Rough figures, taken from calculations and perturbed at random.

At the approximate DFT-r2SCAN level, the charge-state transition level (+2/+1) referenced to the VBM for C on O's site next to interstitial Na in α-quartz SiO2 (P3221) (remark: C_O–Na_i(+2) may not be converged; C_O–Na_i(+1) is lower with its parts further apart) is 0.03 eV.
What does approximate HSE06+SOC give for the change in electron Schottky barrier height of Ga for Si in the film (site 7, with 7 Ti and 3 Si as neighbours) at a contact of amorphous Ti0.50Si0.50 on Si, sample 6? 0.1 eV.
Modelling Immm RbO(011) on I4/mmm Na2HgO2(001) with approximate r2SCAN+rVV10 with HSE06 band edges, one finds that the ΔEv (RbO relative to Na₂HgO₂) is 1.83 eV.
What does approximate DFT-HSE06 give for the pairing energy for neutral defects (isolated defects minus complex) of W on Hf's site next to a vacancy of Zr in HfZrO4 (Pc, an ordered alloy) (remark: v_Zr(0) can rearrange into a lower defect; the host may rearrange around v_Zr(0); v_Zr can rearrange into a lower defect; a level of W_Hf–v_Zr may be missing)? 3.83 eV.
Turning to a gallium nitride channel with an a-B₀.₈Al₀.₂O₁.₅ dielectric (remark: a learned potential made the glass; this method failed a lab check: barrier for electrons), the approximate r2SCAN with hybrid band edges ΔEc (B₀.₈Al₀.₂O₁.₅ relative to GaN) amounts to about 4.90 eV.
For a system consisting of a pair made of H at an interstitial site and H at an interstitial site in zinc-blende indium monophosphide (F4̄3m, cubic), the approximate DFT-r2SCAN charge-state transition level (+2/0) referenced to the VBM is about 0.46 eV.
The approximate r2SCAN+rVV10 unrelaxed separation energy per unit area for molybdenum(111)/1L-MoS₂ is 2.16 J/m².
With exchange and correlation described by approximate DFT-r2SCAN, the impurity segregation energy (interface minus bulk InP) for the In₀.₅Ga₀.₅As/InP(001) heterojunction with an interfacial Cu interstitial (at a coverage of 0.72 × 10¹⁴ atoms cm⁻²) is -0.05 eV.
